These calculated values have been blurred a little, so none is exact.

This section concerns a F substitutional on O next to a N substitutional on O in ordered Hf₀.₅Zr₀.₅O₂ (Pc, no. 7, an ordered alloy), whose transition level above valence band (+2/0) in approximate HSE is 1.90 eV.
[approximate PBE0] The transition level above valence band (+2/+1) for Zr on Al's site next to Zr on Al's site in alpha-Al2O3 (R-3c) is 5.91 eV.
In the case of an As substitutional on Si next to a P substitutional on C in 4H-silicon carbide (remark: As_Si–P_C(+2) can rearrange into a lower defect; As_Si–P_C(0) can rearrange into a lower defect), the transition level above valence band (+2/0) from approximate r²SCAN is about 2.00 eV.
We report the approximate PBE0 transition level above valence band (-2/-3) for a La substitutional on Zr next to a Ti substitutional on Hf in ordered Hf₀.₅Zr₀.₅O₂ (Pc, no. 7, an ordered alloy) as about 5.31 eV.
With the approximate r²SCAN functional, the transition level above valence band (0/-1) for a Mo substitutional on W next to a N substitutional on S in tungstenite (tungsten disulfide) (P6₃/mmc, no. 194) works out to about 0.84 eV.
The approximate PBE0 number for the transition level above valence band (+2/+1) of a Lu substitutional on Hf next to a Ti substitutional on Hf in monoclinic hafnium oxide (P2₁/c, no. 14) is about 0.23 eV.
Evaluating the transition level above valence band (+2/+1) for Si on N's site next to Ti on Si's site in β-Si3N4 (P63/m) with approximate r²SCAN gives 0.52 eV.
When a N substitutional on O next to a H interstitial in rutile tin dioxide is treated with approximate r²SCAN, the transition level above valence band (+1/0) is -0.2 eV.
We consider a S substitutional on O next to a Sc substitutional on Hf in monoclinic hafnium oxide (remark: a level of S_O–Sc_Hf may be missing), for which the approximate HSE transition level above valence band (+3/+1) is about 1.48 eV.
Based on approximate PBE0, the transition level above valence band (-2/-3) for a Mg substitutional on Zr next to a Si substitutional on Zr in m-zirconia (remark: some electrons of Mg_Zr–Si_Zr(-3) may be the host's own) is estimated at about 5.59 eV.
For a Se substitutional on S next to a H interstitial in 2H-molybdenum disulfide (P6₃/mmc, no. 194), we find the approximate HSE transition level above valence band (0/-1) to be about 0.79 eV.
Entry for a Cd substitutional on Ga next to a Cd substitutional on Ga in GaN (gallium nitride): approximate HSE transition level above valence band (+1/0) = about 0.52 eV.
The approximate PBE0 transition level above valence band (-2/-3) for a Cl substitutional on O next to a Zr substitutional on Al in sapphire (alumina) (remark: Cl_O–Zr_Al(-2) has rearranged away from the named sites; the host may rearrange around Cl_O–Zr_Al(-2); some electrons of Cl_O–Zr_Al(-3) may be the host's own) is 7.72 eV.
Question: For a Sc substitutional on Hf next to a missing O atom in ferroelectric orthorhombic hafnium oxide, what is the transition level above valence band (+2/+1) in approximate HSE? Answer: about -0.04 eV.
With approximate PBE0, the transition level above valence band (+7/+4) for a Mo substitutional on In next to a N substitutional on O in cubic indium oxide (remark: the host may rearrange around Mo_In–N_O(+7); Mo_In–N_O(+7) may not be converged; the host may rearrange around Mo_In–N_O(+4)) is about 0.65 eV.
